A machine-learned model estimated all of the following values to approximate the stated functional; they are not calculations or measurements. Some random noise has been added.

Evaluating the interfacial segregation energy for the Zn-on-Si substitution at the interface between ErSi and Si(110) (remark: an idealized interface) with surrogate r2SCAN gives about -1.8 eV.
For substitutional Sn on the Si site where TiN meets Si(110) (remark: an idealized interface), surrogate r2SCAN gives the best-site segregation energy as -0.5 eV.
Within the surrogate r2SCAN approximation, the segregation energy (minimum dopant energy over interface sites minus its energy within the semiconductor) for the Y0.6B0.4O1.5/Si(100) interface with the H_i defect (remark: an idealized interface; a learned potential made the glass) takes the value about -0.7 eV.
Surrogate r2SCAN puts the segregation energy per dopant atom for TaNi2 (relaxed from COD 1522278) on Si(111) with one C atom in place of a host Si atom at the interface (remark: an idealized interface) at -0.4 eV.
The surrogate r2SCAN result for the bulk-to-interface transfer energy (dopant energy at the best interface site minus that in the semiconductor) of the Mg-on-Ge substitution at the interface of Ge(111) with an overlayer of Os (hcp) (remark: an idealized interface) is -2.3 eV.
Applied to the WGe2 (MoSi2 type)/Ge(111) heterointerface hosting a single Au interstitial (remark: an idealized interface), surrogate r2SCAN gives the interfacial segregation energy (energy at the preferred interface site, taking the semiconductor interior as zero) as -1.65 eV.
Note that the surrogate r2SCAN segregation energy per atom (most stable interface position minus a position inside the semiconductor) for an interstitial Ag atom at the plane of contact between WSi2 (MoSi2 type) and Ge(100) (remark: an idealized interface) is -1.9 eV.
System: In substituting for Si at an interface site in the V3B2/Si(111) stack (remark: an idealized interface); functional: surrogate r2SCAN; segregation energy (final minus initial energy as the dopant leaves the semiconductor interior for the best interface site): -1.6 eV.
Turning to the PdH/Ge(110) heterointerface hosting an extra Fe atom between lattice sites (remark: an idealized interface), the surrogate r2SCAN segregation energy (final minus initial energy as the dopant leaves the semiconductor interior for the best interface site) amounts to about -2.23 eV.
Property: interfacial dopant segregation energy; system: the W_i defect in the interfacial region of Cu/Si(110) (remark: an idealized interface); surrogate r2SCAN value: -1.82 eV.
The surrogate r2SCAN functional places the interfacial dopant segregation energy for a single In atom replacing Si at the interface that Si(110) forms with CaSi (remark: an idealized interface) at -0.7 eV.
In the surrogate r2SCAN description of the Al_i defect at the buried interface of Y3Si5-covered SiGe(100) (remark: an idealized interface), the dopant segregation energy is about -2.5 eV.
Density functional theory with surrogate r2SCAN puts the segregation energy (best interface site versus semiconductor bulk, negative values favour pile-up) for Ag at an interstitial site in the interfacial region of Y3Ge5/Si(111) (remark: an idealized interface) at -0.8 eV.
Surrogate r2SCAN dopant segregation energy for the Ga_Si substitutional defect in the interfacial region of PdCu3/Si(110) (remark: an idealized interface): -1.0 eV.
At the surrogate r2SCAN level, the segregation energy (negative when the best interface site is more stable than a site inside the semiconductor) for an interface between Au and Si(110) containing an extra Cr atom between lattice sites (remark: an idealized interface) is -1.2 eV.
Q: What is the surrogate r2SCAN minimum segregation energy (interface minus semiconductor interior, at the most favourable site) for In on the Ge sublattice at the Lu3Si5/Ge(111) interface (remark: an idealized interface)? A: -0.9 eV.
We consider an interface between ScRu (relaxed from COD 1523180) and Ge(100) containing interstitial Li (remark: an idealized interface), for which the surrogate r2SCAN interfacial segregation energy is -0.6 eV.
